BaY5O7F3 (Cmc21) was studied in ML-hybrid DFT (HSE06), where its electronic polarizability α_e equals 25.0 Å³ per formula unit.
CaCuGe2PtZn12 (No. 160) was studied in ML-DFT (r2SCAN), where its volume-specific absorption cross-section σ_abs/V of a small sphere in H₂O (400–700 nm) equals 10.6 μm²/μm³.
ordered TiAl1.6In0.4Pd (No. 47) was studied in ML-DFT (r2SCAN), where its spectral reflectance R(λ) at 550 nm equals 51.3 %.
a film of Tl(0001) on Fe2P-structured Pd2Si(10−11) was studied in ML-r2SCAN+rVV10, where its vertical distance across the interface equals 1.88 angstrom.
a CaMg2N2(0001) (P-3m1)/TiO2(110) (P4_2/mnm) junction was studied in ML-r2SCAN+rVV10, where its shortest distance across the interface equals 1.96 angstrom.
Within ML-DFT (r2SCAN), Ge4Nb7 (No. 187) is found to have a ρ·λ of 22.9 ×10⁻¹⁶ Ω m².
Within ML-hybrid DFT (HSE06), a vacancy on the F sublattice in F2KOSc (No. 123) (remark: further charges may be stable) is found to have a (1+/0) charge transition level below the CBM of 1.60 eV.
CaV3O3F11 (Fmm2) was studied in ML-r2SCAN+rVV10, where its max. phononic bandgap width equals 266 cm⁻¹.
GeN2V (No. 194) was studied in ML-DFT (r2SCAN), where its transverse contraction ratio equals 0.280.
Co2O5P (No. 12) was studied in ML-r2SCAN+U, where its energy of the lowest non-ferromagnetic order relative to the ferromagnetic state equals -42 meV per magnetic atom.
Ba8Cu7Mn2Ni4 (No. 123) was studied in ML-r2SCAN+rVV10, where its L* equals 75.6.
BiCuTi (No. 216) was studied in ML-DFT (r2SCAN), where its heat of formation with spin-orbit effects included equals -0.02 eV per atom.
Within ML-DFT (r2SCAN), GdNiSb (No. 216) is found to have a bulk modulus of elasticity of 96 GPa.
Within ML-DFT (r2SCAN), Co2La9Ni2Pd3Zn6 (No. 123) is found to have a ρλ along the most favorable axis of 19.8 ×10⁻¹⁶ Ω m².
Ba6ClOTi2 (No. 225) was studied in ML-DFT (r2SCAN), where its magnetic moment per atom equals 0.014 Bohr magnetons per atom.
Fe6GaY12 (No. 204) was studied in ML-DFT (r2SCAN), where its imaginary part of the dielectric function at 633 nm equals 18.8.